# Estimates from a network trained on simulations for real and hypothetical materials (not calculations)

With ML-DFT (r2SCAN), we obtain for Ti8CdZn2Si13 (F-43m) a cohesive energy per atom of 4.66 eV per atom.

With ML-DFT (r2SCAN), we obtain for K3AlP3O9N (P213) a cohesive energy per atom of 5.24 eV per atom.

Calculations on Ti5W11 (Pm) with ML-DFT (r2SCAN) yield a cohesive energy per atom of 7.07 eV per atom.

Calculations on Ca3Ni5Al2Si5 (Imm2) with ML-DFT (r2SCAN) yield a cohesive energy per atom of 4.59 eV per atom.

Calculations on C5H4BrN2O2Rh (P21/c) with ML-r2SCAN+rVV10 yield a cohesive energy per atom of 5.01 eV per atom.

With ML-r2SCAN+rVV10, we obtain for Hf2Bi2Sb7 (Cc) a cohesive energy per atom of 3.72 eV per atom.

Calculations on ordered Mg0.5Hg0.5Ta (P4/nmm) with ML-DFT (r2SCAN) yield a cohesive energy per atom of 4.51 eV per atom.

With ML-DFT (r2SCAN), we obtain for Tl2Cr2SnS6 (P-31m) a cohesive energy per atom of 3.68 eV per atom.

Calculations on SrRh2Ge2Ga (Cmcm) with ML-DFT (r2SCAN) yield a cohesive energy per atom of 4.55 eV per atom.

Calculations on Mg2GaCr3S8 (R-3m) with ML-DFT (r2SCAN) yield a cohesive energy per atom of 4.08 eV per atom.

With ML-DFT (r2SCAN), we obtain for Y2Nb2O7 (Ccce) a cohesive energy per atom of 7.04 eV per atom.

With ML-DFT (r2SCAN), we obtain for La4Ga3Co2 (P2/m) a cohesive energy per atom of 4.16 eV per atom.

With ML-DFT (r2SCAN), we obtain for YHfNiAs3Pd (P4/nmm) a cohesive energy per atom of 4.88 eV per atom.

Calculations on CdSnAsP (I41cd) with ML-DFT (r2SCAN) yield a cohesive energy per atom of 2.79 eV per atom.

With ML-DFT (r2SCAN), we obtain for ZnRh2O4 (P1) a cohesive energy per atom of 4.48 eV per atom.

Calculations on Ba3CaAg12 (I222) with ML-DFT (r2SCAN) yield a cohesive energy per atom of 2.85 eV per atom.

Calculations on SrCu4Sn2 (I4/mcm) with ML-DFT (r2SCAN) yield a cohesive energy per atom of 3.64 eV per atom.

With ML-r2SCAN+rVV10, we obtain for Rb3USn2S6 (C2/m) a cohesive energy per atom of 4.09 eV per atom.

With ML-r2SCAN+rVV10, we obtain for Mn4Co2CuSe6 (C2/m) a cohesive energy per atom of 3.99 eV per atom.

Calculations on Sr21Fe6O26 (Imm2) with ML-DFT (r2SCAN) yield a cohesive energy per atom of 5.28 eV per atom.

With ML-r2SCAN+rVV10, we obtain for Sr2Au2BiAs (P63/mmc) a cohesive energy per atom of 3.73 eV per atom.

Calculations on TlIrO3 (R-3) with ML-DFT (r2SCAN) yield a cohesive energy per atom of 4.40 eV per atom.

With ML-r2SCAN+rVV10, we obtain for Ta7W (R-3m) a cohesive energy per atom of 7.95 eV per atom.

Calculations on Ru2ZnAl (Fm-3m) with ML-DFT (r2SCAN) yield a cohesive energy per atom of 4.79 eV per atom.